# Approximate values from a learned model

With ML-DFT-r2SCAN, we obtain for a dilute Si solute in Hf [P63/mmc] a heat of solution from its element of -0.59 eV.
Calculations on a dilute As impurity in tetragonal Au [I4/mmm] with ML-DFT-r2SCAN yield a heat of solution from its element of 0.91 eV.
Calculations on a dilute Ir solute in In [I4/mmm] with ML-DFT-r2SCAN yield a heat of solution from its element of 0.75 eV.
Calculations on a dilute In impurity in cubic Ru [Fm-3m] with ML-DFT-r2SCAN yield a heat of solution from its element of 0.81 eV.